Formula	Symmetry	Case	Functional	Remark	Result
a-Ge0.5As0.21Se0.29	-	-	ML-DFT (r2SCAN)	a learned potential made the glass	static dielectric constant 20
hexagonal BaPt3Cu2(10-10)	No. 191	-	ML-DFT (r2SCAN)	-	work function 2.6 eV
Bi(0001)–single-layer HfS2 interface	-	-	ML-r2SCAN+rVV10 with HSE06 band edges	this method failed a lab check	electron barrier 0.2 eV
amorphous GeAsTe (atomic ratio Ge:As:Te = 14:49:37)	-	-	ML-r2SCAN with HSE06's shift	a learned potential made the glass; this method failed a lab check	estimated Tauc gap 0.7 eV
orthorhombic Ta2W2C3	No. 26	-	ML-DFT (r2SCAN)	-	formation energy -0.4 eV/atom
rhombohedral SrCaMg2In4	No. 166	-	ML-DFT (r2SCAN)	-	bulk modulus 36 GPa
monoclinic Rb2Ni2NpTe4	No. 12	-	ML-r2SCAN+rVV10	-	estimated band gap 0.0 eV
Al(100)–single-layer GaS interface	-	-	ML-r2SCAN+rVV10	-	unrelaxed work of separation 0.3 J/m²
a-Al0.72Sc0.2Si0.08O1.54	-	-	ML-DFT (r2SCAN)	a learned potential made the glass	formation energy -3.2 eV/atom
a-Hf0.52La0.33Zr0.15O1.83	-	-	ML-r2SCAN+rVV10	a learned potential made the glass	Young's modulus 117 GPa
monoclinic SnHg4GeS8	No. 4	-	ML-r2SCAN+rVV10	-	formation energy -0.3 eV/atom
triclinic SrBeZnCdS4	No. 2	-	ML-r2SCAN+rVV10	-	shear modulus 29 GPa
tetragonal V4GaAl4	No. 139	-	ML-DFT (r2SCAN)	-	bulk modulus 123 GPa
monolayer ZrS3 on Os(10-10)	-	-	ML-r2SCAN+rVV10	-	unrelaxed work of separation 4.1 J/m²
rhombohedral Pb4SnTe5	No. 166	-	ML-hybrid DFT (HSE06)	-	estimated band gap 0.9 eV
two-layer LuTe3 slab	-	-	ML-r2SCAN+rVV10	this method failed a lab check	work of separation 0.39 J/m²
LuTi7C8	Fm-3m	neutral C vacancy, C-rich	ML-DFT (r2SCAN)	-	formation energy -0.1 eV
triclinic Na3Y4AgSe6S2	No. 2	-	ML-DFT (r2SCAN)	-	hole mass 1.0 m_e
hexagonal GaN(0001)A/monoclinic Y2SiO5(20-1)	-	-	ML-r2SCAN+rVV10	this method failed a lab check	work of separation 2.0 J/m²
CsICl2	R-3m	(0001) surface	ML-DFT (r2SCAN)	-	surface energy 0.1 J/m2
two-layer LuOI slab	-	-	ML-r2SCAN+rVV10	this method failed a lab check	work of separation 0.26 J/m²
junction between InxGa1−xAs (x = 0.75) and Ge on a (001) GaAs substrate	-	-	ML-HSE06 + SOC	this method failed a lab check	electron barrier from the first layer into the second 0.5 eV
rhombohedral ordered Hf0.8Ti0.2C	No. 166	-	ML-DFT (r2SCAN)	-	estimated band gap 0.0 eV
cubic Co2MnSi(110) contact to cubic CsF(110), fit 4	-	-	ML-r2SCAN+rVV10 with HSE06 band edges	this method failed a lab check	electron barrier 2.8 eV
orthorhombic MoS2Cl3	No. 43	-	ML-r2SCAN+U	without LO-TO splitting	highest zone-center phonon frequency 541 cm-1
orthorhombic CaPt2As(010)	No. 62	-	ML-DFT (r2SCAN)	-	surface energy 0.9 J/m2
junction between InP1−xSbx (x = 0.1875) and MgSe1−xTex (x = 0.75) on a (001) GaSb substrate	-	-	ML-HSE06 + SOC	this method failed a lab check	hole barrier from the first layer into the second 0.8 eV
SrSn2	Imma	-	ML-DFT (r2SCAN)	-	plasma frequency 3.2 eV
monoclinic Zn3O2(100)	No. 10	-	ML-DFT (LDA)	-	work function 4.6 eV
orthorhombic Co2ZrSi	No. 63	-	ML-DFT (r2SCAN)	-	shear modulus 95 GPa
Y7LuSe12O48	C2/c	-	ML-DFT (r2SCAN)	without LO-TO splitting	highest zone-center phonon frequency 993 cm-1
tetragonal BaIr4Si4	No. 87	-	ML-DFT (r2SCAN)	-	plasma frequency 3.1 eV